Machine-learning estimates for real and hypothetical materials:

When Y<sub>3</sub>Pt<sub>2</sub> in No. 127 is calculated with ML-r2SCAN, the permittivity at 633 nm (ε1) is -6.1. We ran ML-r2SCAN on CaMg15 in P-6m2 and found that its permittivity at 633 nm (ε1) is -28.9. We ran ML-r2SCAN on Zr3Pd2PtAu3 in P-62m and found that its permittivity at 633 nm (ε1) is 8.4. We ran ML-r2SCAN on TaMnP<sub>2</sub> in No. 194 and found that its permittivity at 633 nm (ε1) is 5.1. We ran ML-r2SCAN on BaPtZn<sub>3</sub> in No. 221 and found that its permittivity at 633 nm (ε1) is 10.6. When RhAuAl in No. 107 is calculated with ML-r2SCAN, the permittivity at 633 nm (ε1) is -6.3. We ran ML-r2SCAN on Zr<sub>2</sub>Au<sub>3</sub>Pt<sub>4</sub> in No. 64 and found that its permittivity at 633 nm (ε1) is 4.6. We ran ML-r2SCAN on BaCd<sub>5</sub>Pd<sub>2</sub> in No. 71 and found that its permittivity at 633 nm (ε1) is -15.3.